Surrogate-model predictions for materials that may not exist (not first-principles results):

ML-r2SCAN run on Au3Ba/SiO2 (remark: a learned potential made the glass; this method failed a lab check) finished: WF_eff = 3.1 eV
ML-r2SCAN run on Sc3InCo2Ag4 (space group R3), Ag and Co on each other's sites, charge: 0 finished: site-exchange energy for two neighboring atoms = -0.1 eV
ML-r²SCAN and r²SCAN+rVV10 run on KNaGdScS4 (space group P21/m, #11) finished: ion-clamped dielectric constant = 5.0
ML-r²SCAN with HSE06 band edges run on NbAu2 on Si(001), with segregated Bi (remark: this method failed a lab check) finished: n-type SBH = 0.5 eV